Approximate values from a learned model for materials that may not exist (not simulated directly)

With ML-HSE, we obtain for Na3Mg2OsO6 in C2/m, monoclinic an estimated band gap of 2.9 eV.
Calculations on Y20Hf9N32 in R32, rhombohedral with ML-HSE yield an estimated band gap of 1.3 eV.